## BeAgBiSe3 in P21/m, no. 11
ML-r²SCAN+rVV10 shifted to the HSE06 gap results
refractive index n (λ = 589 nm): 4.29

## Si4ON4 in Pmc21, no. 26
ML-r²SCAN shifted to the HSE06 gap results
refractive index n (λ = 589 nm): 1.98